Predictions of a model fitted to DFT for known or invented materials (not simulated directly)

Compound & Symmetry & Theory & Remark & ω_max(Γ) [cm-1] \\
\hline
Mg1 Mn2 O4 & I4₁/amd, no. 141 & ML-r2SCAN+U & without LO-TO splitting & 669 \\